Approximate values from a learned model for materials that may not exist (not calculations).

Crystal; Symmetry; Theory; Result
Ga₃Ge₃Sb₃CO₂₀; P3̄m1, no. 164; ML-r²SCAN; hole mass 4.3 m_e
C₉H₁₀Cl₂AgP₂; P1̄, no. 2; ML-r²SCAN+rVV10; hole mass 6.4 m_e
Ba₃Y₂USe₉ (barium yttrium uranium selenide); P3̄m1, no. 164; ML-r²SCAN; hole mass 0.92 m_e
TlLuNiO3; Cmcm; ML-r²SCAN+U; hole mass 2.09 m_e
K6Ba3TiSe3S5; C2/m; ML-r²SCAN+rVV10; hole mass 4.6 m_e
C₆H₅ClI₂O; P2₁/c, no. 14; ML-r²SCAN+rVV10; hole mass 4.3 m_e
Sr3CoCl6F2; P21; ML-r²SCAN; hole mass 14.8 m_e
Ta₄B₃As₃O₂₂; C2/m, no. 12; ML-r²SCAN; hole mass 5.9 m_e
BaSe2; I4/mmm; ML-r²SCAN+rVV10; hole mass 0.88 m_e
La₂As₂PH₃O₉; Pnma, no. 62; ML-r²SCAN; hole mass 4.9 m_e
Na3WO4Cl; P4/nmm; ML-r²SCAN; hole mass 7.5 m_e
Ti₂OsIr₂Ge₂ (titanium osmium iridium germanide); P3m1, no. 156; ML-r²SCAN; hole mass 0.58 m_e
LiZnI3; Cmc21; ML-r²SCAN+rVV10; hole mass 1.53 m_e
SnAl2Ge2O8; P-1; ML-r²SCAN; hole mass 5.0 m_e
Ca₈O₇(O₂); Immm, no. 71; ML-r²SCAN+rVV10; hole mass 1.83 m_e
K₂InGaO₄ (potassium indium gallium oxide); I4̄, no. 82; ML-r²SCAN; hole mass 3.14 m_e
Cs₂TiB₂ICl₉; P1̄, no. 2; ML-r²SCAN+rVV10; hole mass 21.5 m_e
SrCa₂Cd₂S₅ (strontium calcium cadmium sulfide); R3m, no. 160; ML-r²SCAN+rVV10; hole mass 1.10 m_e
K₄PtO₅ (potassium platinum oxide); I4, no. 79; ML-r²SCAN; hole mass 17.8 m_e
Sc9CrGa4Se3S18; P63/mmc; ML-r²SCAN; hole mass 2.16 m_e
BaPuTiO₆ (barium plutonium titanium oxide); P3̄1c, no. 163; ML-r²SCAN; hole mass 8.0 m_e
SrAl₂O₄ (strontium aluminum oxide); C2, no. 5; ML-r²SCAN+rVV10; hole mass 5.3 m_e
TlPbBiCl₆ (thallium lead bismuth chloride); P3̄1c, no. 163; ML-r²SCAN+rVV10; hole mass 1.00 m_e
CdZnAlSF₅; Pna2₁, no. 33; ML-r²SCAN+rVV10, averaged at 300 K; mean hole mass 5.3 mₑ